Surrogate-model predictions for known or invented materials (not first-principles results).

| Compound | Space group | Case | Theory | Remark | Result |
|---|---|---|---|---|---|
| Al3IrSc3Ge2 | No. 189 | - | ML-GGA-PBEsol | - | modulus of rigidity 81 GPa |
| W(110) on ZrO2(210) (polar orthorhombic hafnia structure) | - | - | ML-r²SCAN+rVV10 with HSE06 band edges | - | electron injection barrier 1.70 eV |
| β-Al0.25In0.5Ga1.25O3/β-Al0.75In0.25GaO3 grown on β-AlIn0.25Ga0.75O3(001) | - | - | an ML model of a dielectric-dependent hybrid with spin–orbit coupling | this method failed a lab check | CBO (β-Al0.75In0.25GaO3 − β-Al0.25In0.5Ga1.25O3) 0.66 eV |
| glassy La0.52Sr0.48O1.26 | - | - | ML-r²SCAN+rVV10 | a learned potential made the glass | modulus of elasticity 59 GPa |
| glassy Te0.79Ga0.13As0.08 | - | - | an ML model of a learned potential | - | density (d) 5.53 g/cm^3 |
| SrAu2SnS4 | I222 | F on S's site | ML-r²SCAN+rVV10 with HSE06 band edges | further charges may be stable | (+/0) defect level above the top of the valence band 0.68 eV |
| film of ZnAl2O4(100) on BaH2(001), coincidence cell 2 | - | - | ML-r²SCAN+rVV10 | this method failed a lab check | work of separation W_sep 2.06 J/m^2 |
| Pr2O2Te(103) with a Zr5Si3(10-10) overlayer | - | - | ML-r²SCAN+rVV10 with HSE06 band edges | this method failed a lab check; 4f levels left out | electron injection barrier 0.47 eV |